Surrogate-model predictions

compound & theory & remark & work of separation [J/m^2] \\
\hline
BaZrO3(100) (Pm-3m)/Ba3TiS5(001) (I4/mcm) stack & ML-estimated r2SCAN+rVV10 & - & 0.95 \\
MoO2(100) (P2_1/c)/La10Si8O3(10-10) (P6/mmm) stack & ML-estimated r2SCAN+rVV10 & - & 1.89 \\
La(0001) (P6_3/mmc)/AgAlS2(110) (I-42d) stack & ML-estimated r2SCAN+rVV10 & this method failed a lab check: work of separation & 1.82 \\
Ta3S2(010) (Aem2)/TiSi2(111) (Fddd) stack & ML-estimated r2SCAN+rVV10 & - & 0.64 \\
SrCl2(111) (Fm-3m)/Ba2SnO4(001) (I4/mmm) stack & ML-estimated r2SCAN+rVV10 & - & 0.29 \\
WSi2(101) (I4/mmm)/CsN3(112) (I4/mcm) stack & ML-estimated r2SCAN+rVV10 & this method failed a lab check: work of separation & 0.77 \\
SrRuO3(100) (Pnma)/LaAlO3(11-20) (R-3c) stack & ML-estimated r2SCAN+rVV10 & this method failed a lab check: work of separation & 3.88 \\
NbAu2(11-20) (P6/mmm)/Au(100) (Fm-3m) stack & ML-estimated r2SCAN+rVV10 & - & 3.07 \\
Mo3Si(100) (Pm-3n)/Ir2P(111) (Fm-3m) stack & ML-estimated r2SCAN+rVV10 & - & 4.64 \\
NiSi2(111) (Fm-3m)/WSi2(110) (I4/mmm) stack & ML-estimated r2SCAN+rVV10 & - & 2.62 \\
CoGa3(100) (P4_2/mnm)/MoB(001) (I4_1/amd) stack & ML-estimated r2SCAN+rVV10 & - & 3.14 \\
Ni2In3(10-10) (P-3m1)/SrF2(110) (Fm-3m) stack & ML-estimated r2SCAN+rVV10 & this method failed a lab check: work of separation & 0.43 \\
Pd(100) (Fm-3m)/LaSe(100) (Fm-3m) stack & ML-estimated r2SCAN+rVV10 & - & 3.01 \\
ZrN(100) (Fm-3m)/HoN(100) (Fm-3m) stack & ML-estimated r2SCAN+rVV10 & this method failed a lab check: work of separation & 1.48 \\
HoRh(110) (Pm-3m)/SrPd5(11-21) (P6/mmm) stack & ML-estimated r2SCAN+rVV10 & - & 3.05 \\
TaB2(0001) (P6/mmm)/AuZn(100) (Pm-3m) stack & ML-estimated r2SCAN+rVV10 & - & 3.67 \\
CdF2(110) with a Rh(111) overlayer & ML-estimated r2SCAN+rVV10 & this method failed a lab check: a work of adhesion's change between two substrates & 1.22 \\
Au(111) (Fm-3m)/LaSe(100) (Fm-3m) stack & ML-estimated r2SCAN+rVV10 & - & 1.97 \\
F-43m BN(110) on P-421m BaS3(101) & ML-estimated r2SCAN+rVV10 & - & 0.59 \\
I4/m Hf5Te4(110) on Pnma MoO3(100) & ML-estimated r2SCAN+rVV10 & this method failed a lab check: work of separation & 1.4 \\
IrSi(011) (Pnma)/Pd3B(010) (Pnma) stack & ML-estimated r2SCAN+rVV10 & - & 2.88 \\
ZrB2(0001) (P6/mmm)/MoB(001) (I4_1/amd) stack & ML-estimated r2SCAN+rVV10 & - & 5.15 \\
In(001) (I4/mmm)/VH2(111) (Fm-3m) stack & ML-estimated r2SCAN+rVV10 & - & 1.18 \\
F-43m InAs(111)A on F-43m AlSb(111)A & ML-estimated r2SCAN+rVV10 & - & 1.51 \\